ZrCoPdZn(100) surface (space group F4̄3m) by ML-r2SCAN => work function 4.22 eV